amorphous germanium-tellurium-sulfur (6 at.% Ge, 75 at.% Te and 19 at.% S) by ML-r²SCAN with HSE06's shift (remark: a learned potential made the glass; this method failed a lab check) → estimated Tauc-plot optical bandgap 0.59 eV
amorphous indium-silicon-selenium (20 at.% In, 3 at.% Si and 77 at.% Se) by ML-r²SCAN with HSE06's shift (remark: a learned potential made the glass; this method failed a lab check) → estimated Tauc-plot optical bandgap 1.33 eV
amorphous Al70Sc30 oxide by ML-r²SCAN with HSE06's shift (remark: a learned potential made the glass; this method failed a lab check) → estimated Tauc-plot optical bandgap 5.86 eV
a-Hf33.5Al2.1O52.8N11.6 by ML-r²SCAN with HSE06's shift (remark: a learned potential made the glass; this method failed a lab check) → estimated Tauc-plot optical bandgap 4.04 eV
a-La34.6Si9.2O28.1N28.1 by ML-r²SCAN with HSE06's shift (remark: a learned potential made the glass; this method failed a lab check) → estimated Tauc-plot optical bandgap 3.02 eV
amorphous La60Zr28Sc12 oxide by ML-r²SCAN with HSE06's shift (remark: a learned potential made the glass; this method failed a lab check) → estimated Tauc-plot optical bandgap 5.18 eV
amorphous Al59Si33Co8 oxide by ML-r²SCAN with HSE06's shift (remark: a learned potential made the glass; this method failed a lab check) → estimated Tauc-plot optical bandgap 4.83 eV
a-(Hf0.65Zr0.25Si0.1)O2 by ML-r²SCAN with HSE06's shift (remark: a learned potential made the glass; this method failed a lab check) → estimated Tauc-plot optical bandgap 5.37 eV
amorphous Al-doped TeO2 (14 cation % Al) by ML-r²SCAN with HSE06's shift (remark: a learned potential made the glass; this method failed a lab check) → estimated Tauc-plot optical bandgap 3.63 eV
a-Mg-Si-Al-O (cation ratio Mg:Si:Al = 44:41:15) by ML-r²SCAN with HSE06's shift (remark: a learned potential made the glass; this method failed a lab check) → estimated Tauc-plot optical bandgap 5.77 eV
amorphous Sn74Ta26 oxynitride with 20% N by ML-r²SCAN with HSE06's shift (remark: a learned potential made the glass; this method failed a lab check) → estimated Tauc-plot optical bandgap 2.85 eV
amorphous Si61Zr16La12P11 oxide by ML-r²SCAN with HSE06's shift (remark: a learned potential made the glass; this method failed a lab check) → estimated Tauc-plot optical bandgap 6.08 eV